Formula  Space group  Case  Method  Remark  Result
La2NiHfO6  P21/m  at 300 K  ML-r2SCAN meta-GGA  -  isotopically pure lattice thermal conductivity 3.3 W/(m K)
tetragonal CoPt(001) on hexagonal BaAgSb(10-10), fit 2  -  -  ML-r2SCAN+rVV10 with HSE06 band edges  this method failed a lab check  electron barrier 0.63 eV
Cs$_2$Ir$_2$Pt$_2$GeAlGa$_2$ (010)  C2  -  an ML model of the study of adsorption in HSE06 (starting from r2SCAN's structures)  -  adsorption energy of C by HSE06 4.39 eV
Zr$_3$Fe on an amorphous SiO$_2$ substrate  -  -  ML-r2SCAN meta-GGA  a learned potential made the glass; this method failed a lab check  effective work function 3.58 eV
Li$_2$ZnHfO$_4$  I-42m  -  ML-r2SCAN meta-GGA  -  electronic permittivity by r2SCAN 3.42
Mg$_2$Co$_2$AsP$_3$O$_{14}$  P-1  -  ML-r2SCAN+U  -  estimated band gap 3.48 eV
In0.125Al0.4375Ga0.4375As/GaAs0.8125Sb0.1875 on In0.125Al0.875As(001)  -  -  ML-HSE06+SOC  this method failed a lab check  electron barrier from the first layer into the second -0.29 eV
Mg$_2$AuSbO$_6$  I4/m  -  ML-r2SCAN meta-GGA  -  static dielectric constant 12.6
MgSc$_2$Cu$_{12}$Tc$_3$Pd$_6$  P1  -  ML-r2SCAN meta-GGA  -  formation energy -0.17 eV/atom
LaY$_3$Ti$_4$Br$_4$O$_{12}$  Pmm2  -  ML-r2SCAN meta-GGA  -  formation energy -3.26 eV/atom
film of cubic Au(111) on orthorhombic In$_4$Se$_3$(010)  -  -  ML-r2SCAN+rVV10  this method failed a lab check  work of separation 0.73 J/m²
Y2Au on Ge(001)  -  -  ML-r2SCAN with HSE06 band edges  this method failed a lab check  electron barrier 0.19 eV